ML-r²SCAN+rVV10 predicts that the (0 0 1) In12Ga4As6S15 surface [Cm] has an IP of 5.96 eV.
ML-r²SCAN+rVV10 predicts that the (01-12) ThNi2CN4 surface [R-3m] has an IP of 4.24 eV.
ML-r²SCAN+rVV10 predicts that the (11-21) BaZnRuO4 surface [P3m1] has an IP of 3.99 eV.
ML-DFT (r2SCAN) gives the (0 1 0) facet of CuGa2O2(PO4) [C2/c] an IP of 5.76 eV.
ML-DFT (r2SCAN) predicts that the (001) surface of CuAlSe2 [P-4m2] has an IP of 4.91 eV.
ML-r²SCAN+rVV10 gives the (0001) Ba2Ca(BO3)2 surface [R-3m] an IP of 3.73 eV.
ML-DFT (r2SCAN) gives the (0 1 1) NaCrHfO4 surface [Imma] an IP of 3.32 eV.
ML-DFT (r2SCAN) predicts that the (1 0 -1) CH3ClN4O4 surface [P21/c] has an IP of 7.87 eV.